ML-r²SCAN predicts that NbV4Cr5 (P4/mmm) has an elastic modulus c44 of 37.8 GPa.

ML-r²SCAN+rVV10 gives Ba2Hg2Sb3 (C2/m) an elastic modulus c44 of 23.6 GPa.

ML-r²SCAN gives V12CrSi3 (Pmmm) an elastic modulus c44 of 90.9 GPa.

ML-r²SCAN gives La8Zn4Ge15Pd5 (P4/nmm) an elastic modulus c44 of 49.3 GPa.

ML-r²SCAN gives Ca8SnSb2 (C2/m) an elastic modulus c44 of 22.7 GPa.

ML-r²SCAN+rVV10 gives Gd4GeAs2Se (P2/m) an elastic modulus c44 of 63.7 GPa.

ML-r²SCAN gives MgRuF6 (R-3) an elastic modulus c44 of 49.9 GPa.

ML-r²SCAN+rVV10 predicts that Ru2PtTe6 (P-31m) has an elastic modulus c44 of 27.4 GPa.

ML-r²SCAN gives VMnAs2 (Pmc21) an elastic modulus c44 of 71.8 GPa.

ML-r²SCAN+rVV10 gives TlInAs2Se6 (P-1) an elastic modulus c44 of 12.0 GPa.

ML-r²SCAN predicts that Ti9Mo3C2N4 (P-62m) has an elastic modulus c44 of 130.5 GPa.

ML-r²SCAN+U predicts that RaRuO3 (P-31m) has an elastic modulus c44 of 32.6 GPa.

ML-r²SCAN predicts that BiNi3Cu9 (R32) has an elastic modulus c44 of 40.4 GPa.

ML-r²SCAN gives SrPd3Si (P4/nmm) an elastic modulus c44 of 42.3 GPa.

ML-r²SCAN+rVV10 gives Si3Ag6Te2As7 (C2) an elastic modulus c44 of 17.9 GPa.

ML-r²SCAN predicts that La3NiIn (Cmcm) has an elastic modulus c44 of 13.9 GPa.

ML-r²SCAN gives Zr4As3Al (P-3m1) an elastic modulus c44 of 91.0 GPa.

ML-r²SCAN predicts that Pr2Zn3Al9 (Cmcm) has an elastic modulus c44 of 47.5 GPa.

ML-r²SCAN predicts that Cr2Ir3Zn (P4/mmm) has an elastic modulus c44 of 160.2 GPa.

ML-r²SCAN predicts that Sc6BiP2S3 (C2/m) has an elastic modulus c44 of 77.5 GPa.

ML-r²SCAN+rVV10 gives Ra2Ti2CuO7 (C222) an elastic modulus c44 of 50.0 GPa.

ML-r²SCAN+rVV10 gives ordered SnSe0.75S0.25 (Pm) an elastic modulus c44 of 23.2 GPa.

ML-r²SCAN predicts that HfSn2PtO8 (I41md) has an elastic modulus c44 of 92.9 GPa.

ML-r²SCAN predicts that Ag3F4 (P63/m) has an elastic modulus c44 of 3.9 GPa.

ML-r²SCAN+U predicts that Rb2YWO6 (C2/m) has an elastic modulus c44 of 39.2 GPa.

ML-r²SCAN+rVV10 predicts that Ge2S3I2 (P-3) has an elastic modulus c44 of 5.0 GPa.

ML-PBEsol+U predicts that MgGaAlF6 (P312) has an elastic modulus c44 of 14.4 GPa.

ML-r²SCAN predicts that Mo3Mn3B4 (Pmc21) has an elastic modulus c44 of 202.3 GPa.

ML-r²SCAN predicts that SrLa4TlZn3Ag4 (P1) has an elastic modulus c44 of 18.9 GPa.

ML-r²SCAN gives Fe2As3Au6 (C2/m) an elastic modulus c44 of 19.2 GPa.

ML-r²SCAN gives TiRhAuZn (P4mm) an elastic modulus c44 of 74.3 GPa.

ML-r²SCAN gives BaLa8V2Ga5 (I4/m) an elastic modulus c44 of 23.0 GPa.